Estimated by a model fitted to DFT

3C-SiC, nearest-neighbor pair of sulfur at a carbon site and a F_Si substitution by ML-HSE06 (remark: shallow levels aren't counted) → transition level above valence band (+2/+1) 0.81 eV
monoclinic HfO2 in P21/c, H at an interstitial site with an interstitial Fe atom as its nearest neighbour by ML-estimated HSE06 → binding energy of the pair in charge state 0 0.89 eV